According to ML-r²SCAN+rVV10, single-layer gallium(II) sulfide supported on silver (100) has an unrelaxed work of adhesion of 0.47 J m-2.
According to ML-r²SCAN+rVV10, single-layer α-In$_2$Se$_3$ (tetrahedral indium down) supported on cadmium (10$\bar{1}$0) has an unrelaxed work of adhesion of 0.32 J m-2.
According to ML-r²SCAN+rVV10, single-layer hafnium disulfide supported on niobium diselenide has an unrelaxed work of adhesion of 0.26 J m-2.
According to ML-r²SCAN+rVV10, single-layer antimonene supported on niobium nitride (100) has an unrelaxed work of adhesion of 1.39 J m-2.
According to ML-r²SCAN+rVV10, single-layer platinum diselenide supported on yttrium (10$\bar{1}$0) has an unrelaxed work of adhesion of 4.31 J m-2.
According to ML-r²SCAN+rVV10, single-layer α-In$_2$Se$_3$ (tetrahedral indium down) supported on tantalum nitride (100) has an unrelaxed work of adhesion of 2.85 J m-2.
At the ML-r²SCAN+rVV10 level, single-layer hafnium diselenide supported on ruthenium dioxide (110) shows an unrelaxed work of adhesion of 0.32 J m-2.
According to ML-r²SCAN+rVV10, single-layer bismuth oxyiodide supported on tungsten disilicide (110) has an unrelaxed work of adhesion of 0.60 J m-2.
At the ML-r²SCAN+rVV10 level, single-layer molybdenum diselenide supported on hafnium (10$\bar{1}$0) shows an unrelaxed work of adhesion of 2.33 J m-2.
At the ML-r²SCAN+rVV10 level, single-layer gallium selenide supported on ruthenium (11$\bar{2}$0) shows an unrelaxed work of adhesion of 1.56 J m-2.
At the ML-r²SCAN+rVV10 level, single-layer α-In$_2$Se$_3$ (octahedral indium down) supported on cadmium (0001) shows an unrelaxed work of adhesion of 0.55 J m-2.
At the ML-r²SCAN+rVV10 level, monolayer WSi2N4 on Ga(010) shows an unrelaxed work of adhesion of 0.26 J m-2.
According to ML-r²SCAN+rVV10, single-layer zirconium disulfide supported on nickel (100) has an unrelaxed work of adhesion of 2.08 J m-2.
According to ML-r²SCAN+rVV10, single-layer bismuth oxychloride supported on palladium (111) has an unrelaxed work of adhesion of 0.61 J m-2.
According to ML-r²SCAN+rVV10, single-layer zirconium diselenide supported on thallium (10$\bar{1}$0) has an unrelaxed work of adhesion of 0.54 J m-2.
At the ML-r²SCAN+rVV10 level, single-layer hafnium disulfide supported on scandium (0001) shows an unrelaxed work of adhesion of 2.69 J m-2.
According to ML-r²SCAN+rVV10, monolayer phosphorene on Ti2CCl2 has an unrelaxed work of adhesion of 0.26 J m-2.
According to ML-r²SCAN+rVV10, monolayer PtS2 on Cd(10-10) has an unrelaxed work of adhesion of 0.51 J m-2.
At the ML-r²SCAN+rVV10 level, single-layer zirconium disulfide supported on antimony (0001) shows an unrelaxed work of adhesion of 0.28 J m-2.
According to ML-r²SCAN+rVV10, monolayer WS2 on Tl(10-10) has an unrelaxed work of adhesion of 0.40 J m-2.
At the ML-r²SCAN+rVV10 level, single-layer germanium monosulfide supported on platinum (111) shows an unrelaxed work of adhesion of 2.30 J m-2.
At the ML-r²SCAN+rVV10 level, single-layer bismuth telluride supported on iridium (111) shows an unrelaxed work of adhesion of 1.63 J m-2.
At the ML-r²SCAN+rVV10 level, single-layer antimony telluride supported on titanium (10$\bar{1}$1) shows an unrelaxed work of adhesion of 4.44 J m-2.
At the ML-r²SCAN+rVV10 level, monolayer ZrSe3 on TiTe2 shows an unrelaxed work of adhesion of 0.28 J m-2.
According to ML-r²SCAN+rVV10, single-layer zirconium diselenide supported on tantalum diselenide has an unrelaxed work of adhesion of 0.26 J m-2.
At the ML-r²SCAN+rVV10 level, single-layer platinum ditelluride supported on graphite shows an unrelaxed work of adhesion of 0.28 J m-2.
At the ML-r²SCAN+rVV10 level, single-layer tungsten disulfide supported on titanium nitride (110) shows an unrelaxed work of adhesion of 1.10 J m-2.
According to ML-r²SCAN+rVV10, monolayer HfS2 on Nb(110) has an unrelaxed work of adhesion of 2.47 J m-2.
At the ML-r²SCAN+rVV10 level, single-layer arsenene supported on titanium carbide (100) shows an unrelaxed work of adhesion of 0.63 J m-2.
At the ML-r²SCAN+rVV10 level, single-layer hafnium disulfide supported on zirconium silicon selenide shows an unrelaxed work of adhesion of 0.25 J m-2.
According to ML-r²SCAN+rVV10, single-layer MoSi$_2$N$_4$ supported on niobium disulfide has an unrelaxed work of adhesion of 0.32 J m-2.
At the ML-r²SCAN+rVV10 level, monolayer PtTe2 on CoSi2(110) shows an unrelaxed work of adhesion of 1.15 J m-2.